Estimates, from a fitted model

ML-estimated fundamental gap [electronvolts]
Mg₄Re₆O₁₉ is 0.36
C₆Cd₂ClH₉O₁₂ is 4.96
La₉GaW₆O₃₃ is 3.83
Hf₃P₄ (I-43d, No. 220) is 0.55
KAlS₂ is 4.48
Cs3Bi0.24Sb1.76Br9 is 2.47
Sr₀.₂Ba₀.₈LiB₃S₆ is 3.33
B3Ba10Br3O13 is 4.82
Cd₀.₉₉Ag₀.₀₁S is 2.44
Cu₀.₂Ag₀.₈SbTe is 0.40
Na₁.₅₆Zn₀.₇₉Ti₇.₂₁O₁₆ is 3.27
LaMgPO is 2.11
Cs₂BaSi₃Te₈ is 1.73
Si₀.₂Te₀.₁₅Pb₀.₈₅S₀.₈ is 1.12
Hf3PtS8 is 1.48
Rb₂Ti₀.₆₉Pb₀.₃₁I₆ (Fm-3m, No. 225) is 1.01